| formula | symmetry | method | result |
|---|---|---|---|
| RbLaY2SiSe5S2 | P1 | ML-r²SCAN+rVV10 | hole effective mass 1.39 m0 |
| BiCd2ScO6 | R3 | ML-r²SCAN+U | hole effective mass 4.4 m0 |
| Ba4Ru3TaO12 | R-3m | ML-DFT (r2SCAN) | hole effective mass 4.7 m0 |
| MgSnAs2 | P-4m2 | an ML model of a calculation of effective masses (r²SCAN on HSE06's structure, without spin-orbit coupling) | mean hole effective mass mh* 0.49 m0 |